Compound, Symmetry, Case, Functional, Result
SrTiIr6, P4/mmm, (103) surface, "ML-BEEF-vdW, on RPBE's structures", adsorption energy ΔE_ads of CO calculated with the BEEF-vdW functional -2.33 eV
Y2GeBi2 (112) surface, Immm, -, ML-r2SCAN+rVV10, surface energy 0.73 J/m²